Estimated by a model fitted to DFT

- C in Fd-3m, B on C's site next to interstitial Cr: ML-estimated HSE06 equilibrium binding energy at the conduction band's bottom 0 eV
- sapphire (Al2O3), Ca on Al's site next to Te on O's site: estimated HSE06 binding energy for Ca_Al(0) + Te_O(+2) → Ca_Al–Te_O(+2) 2.42 eV
- cubic BN, Cd at a site normally held by B and the C interstitial side by side: ML-HSE06 binding energy (positive if they attract) (Cd_B(-1) + C_i(-2) → Cd_B–C_i(-3)) -0.24 eV
- wurtzite BeO, substitutional P on the Be sublattice beside a Cd_Be substitution: ML-HSE06 pair binding energy at total charge -3 0.99 eV
- A-La2O3, Cl_O-S_O complex: ML-HSE06 binding energy (positive if they attract) (Cl_O(-1) + S_O(0) → Cl_O–S_O(-1)) 0.45 eV
- baddeleyite (ZrO2), interstitial Cl with an extra Fe atom between lattice sites as its nearest neighbour: ML-HSE06 binding energy (Fermi level at mid-gap) 0.43 eV
- rutile GeO2, complex of a Si_Ge substitution and a Sn_Ge substitution: surrogate HSE06 neutral complex dissociation energy 0.04 eV
- MgO in Fm-3m, Ga_Mg-Zn_Mg pair: ML-estimated HSE06 pair binding energy for a Fermi level at the valence band's top -0.45 eV
- fluorite CaF2, Ga_Ca-Ga_Ca complex: ML-HSE06 binding energy at E_F = mid-gap -0.02 eV
- HfSiO4 in I41/amd, complex of substitutional barium on the silicon sublattice and zinc on the silicon site: ML-predicted HSE06 equilibrium binding energy at mid-gap -1.14 eV
- zinc-blende GaAs in F-43m, La on the Ga site beside Ca replacing a Ga atom: surrogate HSE06 binding energy of the complex formed via Ca_Ga(-1) + La_Ga(0) + h⁺ → Ca_Ga–La_Ga(0) 0.07 eV
- wurtzite AlN in P63mc, Y replacing an Al atom next to Zn at an Al site: ML-predicted HSE06 reaction energy gain for Y_Al(0) + Zn_Al(-1) → Y_Al–Zn_Al(-1) 0.05 eV
- bixbyite In2O3, complex of Ta at an In site and a N interstitial: ML-predicted HSE06 binding energy of the complex formed via Ta_In(+2) + N_i(0) → Ta_In–N_i(+2) 0.46 eV
- monoclinic Ga2O3, Al_Ga-N_i complex: ML-HSE06 binding energy for all-neutral constituents 0.06 eV
- rhombohedral LaAlO3, nearest-neighbor pair of Hf in place of one Al atom and As in place of one O atom: ML-estimated HSE06 binding energy (positive if they attract) (As_O(+7) + Hf_Al(+1) → As_O–Hf_Al(+8)) -1.01 eV
- α-quartz SiO2 in P3221, C on O's site next to interstitial Li: estimated HSE06 binding energy for C_O(-2) + Li_i(+1) → C_O–Li_i(-1) 3.11 eV
- zinc-blende ZnSe, nearest-neighbour configuration of substitutional Cl on the Se site and the Na interstitial: ML-predicted HSE06 binding energy of the pair in charge state +2 -0.35 eV
- HfZrO4 in Pc, interstitial Na next to interstitial Zr, an ordered alloy: estimated HSE06 pair binding energy at total charge +1 0.21 eV
- 4H-SiC, P_Si-Se_Si pair: ML-predicted HSE06 complex binding energy for total charge +3 -0.97 eV
- wurtzite GaN, vacancy of N next to interstitial Ga: ML-predicted HSE06 energy released by the reaction v_N(-1) + Ga_i(+1) → v_N–Ga_i(0) 3.38 eV
- wurtzite ZnO, Nb on Zn's site next to interstitial Zn: ML-HSE06 binding energy of the pair in charge state +5 -2.25 eV
- polar orthorhombic HfO2 in Pca21, Se on O's site next to Si on Hf's site: surrogate HSE06 binding energy (positive if they attract) (Se_O(+4) + Si_Hf(+1) + h⁺ → Se_O–Si_Hf(+6)) 3.14 eV
- rutile TiO2, Ni_i interstitial beside carbon in place of one oxygen atom: ML-HSE06 binding energy of the +8 complex -0.41 eV
- zinc-blende GaSb, Mn_Ga substitutional defect immediately neighbouring one In atom in place of a host Ga atom: surrogate HSE06 complex binding energy for total charge -1 0.03 eV